# Neural-network predictions for real and hypothetical materials (not calculations)

With ML-r2SCAN+rVV10, we obtain for PuH2Cl6 (C2/c) a me* of 32 mₑ. With ML-r²SCAN, we obtain for amorphous Si25Ga10Se53Te12 (remark: a learned potential made the glass) a low-frequency dielectric constant of 8. Calculations on amorphous Ga33.6Nb4.6O61.8 with ML-r2SCAN+rVV10 (remark: a learned potential made the glass) yield a mass density (ρ) of 5.1 g/cc. Calculations on the LaSi/4H-SiC (0001) metal-semiconductor junction with ML-r²SCAN yield an interface energy E_int of 1.8 J/m². Calculations on P-3m1 SrMg2Sb2(10-11) on Pn-3m SiC2N4(110) with ML-r2SCAN+rVV10 with HSE06 band edges yield a VBM of SrMg2Sb2 relative to SiC2N4 of 2.9 eV. With ML-r²SCAN, we obtain for GaBO3 (P6322) an isotropic average of the lattice thermal conductivity tensor at 300 K without isotopic disorder (phonon Boltzmann equation, r2SCAN meta-GGA) of 15 W/m·K. Calculations on molybdenum(V) fluoride (P-1) with ML-r2SCAN+U+rVV10 yield a hole mass of 16 mₑ. With ML-HSE06, we obtain for the (110) face of Tl4S3 (P21/c) (from the bulk band edges) an ionisation energy of 4.8 eV. Calculations on the Sn–Cd antisite pair in cadmium tin diarsenide (I-42d) (charge: 0) with ML-r²SCAN yield a ΔE for site exchange of a nearby atom pair of 0.6 eV. With ML-r2SCAN+rVV10, we obtain for CuH16C22N10O9 (P-1) a me* of 22 mₑ. Calculations on Sr2CaCu2ZnO6 (P21/c) with ML-r2SCAN+U yield an E_f of -2.1 eV/atom. Calculations on TaNi2 on InGaP2(110) with ML-r2SCAN with HSE06 band edges (remark: this method failed a lab check) yield an Ec − EF at the interface of 0.8 eV.